At the ML-r2SCAN meta-GGA level, a PdCu3/CdS(0001) Schottky junction shows an interface energy per unit area of 0.78 J/m².

At the ML-HSE06 hybrid DFT level, Ca2MnS3 (010) (space group No. 62) (from the bulk band edges) shows an ionization potential of 5.47 eV.

At the ML-r2SCAN meta-GGA level, YMo2N3 (100) (space group No. 123) shows a work function Φ of 3.39 eV.

At the ML-HSE06 hybrid DFT level, Ca5Te2Pt5Se3O30 (space group Aea2) shows an optical dielectric constant of 4.00.

According to ML-HSE06 hybrid DFT, manganese replacing aluminum (Mn_Al) in Cu2InAlTe4 (space group No. 82) (remark: further charges may be stable) has a donor level (0/+1) above Ev of 0.01 eV.

According to ML-HSE06 + spin-orbit coupling, the InxGa1−xAs (x = 0.625)/InxAl1−xAs (x = 0.3125) interface on GaAs0.8125Sb0.1875(001) (remark: this method failed a lab check) has an Ev(In0.625Ga0.375As) - Ev(In0.3125Al0.6875As) of 0.45 eV.

According to ML-r2SCAN meta-GGA, a neutral vacancy on the phosphorus sublattice (V_P) in BeTiP2 (space group No. 186) (phosphorus-rich environment) has a formation energy of 2.42 eV.

At the ML-r²SCAN+rVV10 level, amorphous Fe89Ge11 oxide (remark: a learned potential made the glass) shows a modulus of elasticity of 97 GPa.

According to ML-r²SCAN with HSE06 band edges, a CuAl/GaP(110) Schottky junction (remark: this method failed a lab check) has a Schottky barrier height for electrons of 1.27 eV.

According to ML-r2SCAN meta-GGA, InFeRuClO6 (space group No. 33) (remark: without LO-TO splitting) has an ω_max(Γ) of 852 1/cm.

According to ML-r2SCAN meta-GGA, RbCr2RhO8 (space group No. 12) has a predicted bandgap energy of 0.96 eV.

At the ML-r2SCAN meta-GGA level, a Ni2Si/In2AsP(110) Schottky junction shows an interface energy per unit area of 1.30 J/m².

At the ML-r²SCAN+rVV10 level, amorphous Al59B27Ni14 oxynitride with 50% N (remark: a learned potential made the glass) shows a density of 3.10 g/cm^3.

According to ML-r2SCAN meta-GGA, Fe0.83Cr0.08B0.09 glass (remark: a learned potential made the glass) has an E_form of 0.15 eV per atom.

According to ML-HSE06 + spin-orbit coupling, the AlSb/In0.75Al0.125Ga0.125As0.8125Sb0.1875 interface on In0.1875Ga0.8125Sb(001) (remark: this method failed a lab check) has an Ev(AlSb) - Ev(In0.75Al0.125Ga0.125As0.8125Sb0.1875) of -0.03 eV.

At the ML-r²SCAN+rVV10 level, La2Mg3Al12Si3P22 (space group No. 21) shows a lattice contribution to the thermal conductivity at 300 K (directional average, single isotope per element, r2SCAN + BTE) of 8.5 W/mK.